We used a machine-learned model to estimate what the named method would give for every value below; these are not calculations or measurements. Some random noise has been added.

Our ML-predicted hybrid DFT (HSE06) estimate of the association energy (neutral pair from neutral constituents, energy released on pairing) for Sn on Si's site next to interstitial Ni in 3C-SiC (F-43m) is 0.5 eV.
The predicted complex binding energy (energy released on pairing) for neutral defects for Mg on Hf's site next to interstitial Cr in HfZrO4 (Pc, an ordered alloy), using ML-predicted hybrid DFT (HSE06), is 6.51 eV.
Density functional theory with ML-predicted hybrid DFT (HSE06) puts the binding energy of the complex (> 0 is attractive) for neutral defects for a missing Ga atom paired with a Cu substitutional on Ga in beta-gallium sesquioxide (C2/m, #12) at 0.9 eV.
The ML-predicted hybrid DFT (HSE06) data give the binding energy E_b for neutral pair from neutral constituents (> 0 is attractive) for Cl_O–C_La in hexagonal La2O3 (No. 164) as about -0.1 eV.
In this work, the binding energy of the complex for neutral defects (positive if bound) for C on Mg's site next to Re on Mg's site in MgO (Fm-3m) at the ML-predicted hybrid DFT (HSE06) level is 3.16 eV.
Using ML-predicted hybrid DFT (HSE06), we find that the pairing energy for neutral pair from neutral constituents (energy released on pairing) for the complex formed by sulfur at an interstitial site and substitutional chlorine on the phosphorus site in ZB InP is 2.3 eV.
For a system consisting of Cl on O's site next to Te on O's site in rutile SnO2 (P42/mnm), the ML-predicted hybrid DFT (HSE06) pairing energy (neutral pair from neutral constituents, > 0 is attractive) is 0.7 eV.
Our ML-predicted hybrid DFT (HSE06) estimate of the binding energy (positive if they attract) (between neutral defects) for the complex formed by silver substituting for titanium and copper substituting for titanium in rutile titanium dioxide is -0.1 eV.
For an interstitial Nb atom paired with La-site P (Nbᵢ–P(La)) in rhombohedral lanthanum aluminum oxide, we find the ML-predicted hybrid DFT (HSE06) binding energy (positive if they attract) (between neutral defects) to be 6.1 eV.
Method: ML-predicted hybrid DFT (HSE06); property: association energy (neutral defects, > 0 is attractive); structure: a W–H defect pair (W_i–H_O) in α-SnO (P4/nmm, tetragonal); value: about 0.3 eV.
For a Pt–Ge defect pair (Pt_i–Ge_B) in c-boron nitride, the pairing energy (neutral pair from neutral constituents, positive if bound) at the ML-predicted hybrid DFT (HSE06) level of theory is 1.9 eV.
The entry for a Sb dopant on an O site paired with a Nb dopant on a Sn site in cassiterite (SnO2) records the ML-predicted hybrid DFT (HSE06) binding energy (neutral pair from neutral constituents, positive = bound) as 0.4 eV.
The ML-predicted hybrid DFT (HSE06) value of the binding energy (> 0 is attractive) for neutral pair from neutral constituents for a defect pair of the fluorine interstitial and sulfur substituting for arsenic in CuAu-I ordered InGaAs2 (P-4m2, No. 115, long-range-ordered alloy) is 1.2 eV.
Question: For nitrogen occupying one Se site next to a single lithium adatom in MoSe2 monolayer, what is the pair binding energy (neutral charge states, negative if unbound) in ML-predicted hybrid DFT (HSE06)? Answer: 2.4 eV.
Estimated binding energy (positive if they attract) (between neutral defects) for the (Fe(Ga)–H(i)) defect complex in InGaZnO4 (P2/m, ordered arrangement of the alloy atoms) (ML-predicted hybrid DFT (HSE06)): about 0.4 eV.
Applied to an added platinum atom on top of the layer and one boron atom adsorbed on the sheet on neighbouring sites in MoS2 monolayer, ML-predicted hybrid DFT (HSE06) gives the neutral-pair binding energy as about 2.2 eV.
With exchange and correlation described by ML-predicted hybrid DFT (HSE06), the pairing energy (neutral pair from neutral constituents, energy released on pairing) for a defect pair of Sb substituting for S and an Ag interstitial defect in 2H-WS2 is about 0.7 eV.
